ML-r2SCAN with HSE06's shift gives a-Se<sub>66</sub>Te<sub>28</sub>Ge<sub>6</sub> (remark: a learned potential made the glass; this method failed a lab check) a predicted E<sub>g</sub> (Tauc) of 0.98 eV.
ML-r2SCAN with HSE06's shift gives amorphous Hf56Zr26Al18 oxide (remark: a learned potential made the glass; this method failed a lab check) a predicted E<sub>g</sub> (Tauc) of 5.35 eV.
ML-r2SCAN with HSE06's shift gives a-Al<sub>2</sub>O<sub>3</sub>-P<sub>2</sub>O<sub>5</sub>-MgO-SiO<sub>2</sub> (molar ratio 29.1:28.3:22:20.5) (remark: a learned potential made the glass; this method failed a lab check) a predicted E<sub>g</sub> (Tauc) of 6.85 eV.
ML-r2SCAN with HSE06's shift gives a-Ga<sub>37</sub>Ge<sub>32</sub>Se<sub>31</sub> (remark: a learned potential made the glass; this method failed a lab check) a predicted E<sub>g</sub> (Tauc) of 0.87 eV.